1. (30-31) hexagonal CaPtIn surface (P-62m): ML-r2SCAN meta-GGA work function 3.45 eV
2. hexagonal CaC18 (P-62m): ML-r2SCAN, quasi-harmonic to first order mean linear thermal expansion at 300 K by r2SCAN 6.0 10⁻⁶/K
3. (010) orthorhombic Hg3SbTe2 surface (Immm): ML-r2SCAN+rVV10 work function 4.62 eV
4. monoclinic BaRaHfZrO6 (P21), absolute temperature 300 K: ML-r2SCAN meta-GGA isotopically pure lattice thermal conductivity 2.78 W/(m K)
5. amorphous SiO2/HfO2 with a mixed-oxide dipole layer (75% Na, 25% Lu): ML-r2SCAN meta-GGA (remark: a learned potential made the glass; this method failed a lab check; the HfO2 is largely crystalline) threshold shift -1.337 V
6. orthorhombic Pr2TiO5 (Cmcm): ML-PBE0 (remark: 4f levels left out) predicted band gap 5.68 eV
7. a-SiO2-ZnO-WO3 (21 mol% ZnO and 19 mol% WO3, balance SiO2): ML-r2SCAN+rVV10 (remark: a learned potential made the glass) Young's modulus 51.1 GPa
8. La0.5Bi0.5Al0.75Sc0.25O3/Pb0.5Ba0.5HfO3 heterostructure on a (001) GdYO3 substrate: an ML model of a dielectric-dependent hybrid+SOC (remark: this method failed a lab check) hole barrier from the first layer into the second -0.22 eV
9. CsCo2P2 (I4/mmm), (001) surface: ML-RPBE adsorption energy of Cl by RPBE -1.91 eV
10. cubic ordered Hf3Al0.5Ga0.5 (Pm-3): ML-r2SCAN meta-GGA shear modulus 66 GPa
11. monoclinic BiTl2Al(BO3)4 (C2): ML-r2SCAN meta-GGA mean electron effective mass 0.75 m_e
12. monoclinic BiRuSe (P21/c), O_Se defect: ML-HSE06 hybrid DFT (remark: further charges may be stable) transition level above valence band (0/-1) 0.72 eV